Surrogate-model predictions

Task: estimate the ML-estimated r2SCAN+rVV10 result for a film of CuPd(110) on LiNbO3(11−20) (lithium niobate structure) (remark: this method failed a lab check: a work of adhesion's change between two substrates).
Answer: W_sep 0.94 J/m2

Task: estimate the ML-estimated r2SCAN+rVV10 result for hexagonal TaSi2(0001) on cubic Pb(100).
Answer: W_sep 1.61 J/m2

Task: estimate the ML-estimated r2SCAN+rVV10 result for cubic SrMg(100) on tetragonal NbAs(101).
Answer: W_sep 2.4 J/m2

Task: estimate the ML-estimated r2SCAN+rVV10 result for cubic NdCd(100) on hexagonal ZnO(11-20) (remark: this method failed a lab check: work of separation).
Answer: W_sep 3.37 J/m2